Within ML-r2SCAN on a learned potential's paths, oxygen vacancy diffusion in Ba2OSe (P4/nmm) (ion charge: -2, path: the easiest) is found to have a migration barrier of 0.90 eV.
Ti2PtGa3 (P63/mmc) was studied in ML-r²SCAN, where its formation energy equals -0.64 eV/atom.
Within ML-r²SCAN, SrBiAu2Ga2 (P-3m1) is found to have a shear modulus of 21.6 GPa.
Within ML-r²SCAN, a Sn2TaO5C(101) slab (I4_1md) is found to have a surface energy of 0.26 J/m2.
Ba2SO4 (Pnma) was studied in ML-r²SCAN, where its electronic permittivity equals 3.28.
Within ML-r²SCAN, Mg2Al4Ge5O18 (Cccm) (remark: without LO-TO splitting) is found to have a highest zone-center phonon of 1017 cm-1.
Within ML-r²SCAN, the CdZnTe2 (001)–ErPt2 interface is found to have an interface energy of 0.40 J/m².
a La (111) coating on Li3PO4 (110) (lithiophosphate type) was studied in ML-r2SCAN+rVV10 (remark: this method failed a lab check), where its work of separation equals 0.66 J/m².
Within ML-r²SCAN, the (131) surface of Co4Ni4CuAl (Cmmm) is found to have a work function of 4.89 eV.
Within ML-r²SCAN, Cs3Li4SnPbCl11 (P-1) is found to have an electronic permittivity by r2SCAN of 3.00.
Within an ML model of the study of a defect (r2SCAN, against HSE06's band edges), Mo on Ag's site in Ag2CdSiTeS3 (Cm) (remark: further charges may be stable) is found to have a defect's formation energy in mid-gap, under the growth that favours it of 3.27 eV.
Within ML-r2SCAN+rVV10 with HSE06 band edges, Rb2Se (110) [Fm-3m] on a ZnI2 (001) [P4_2/nmc] substrate is found to have a valence offset (film less substrate) of 1.88 eV.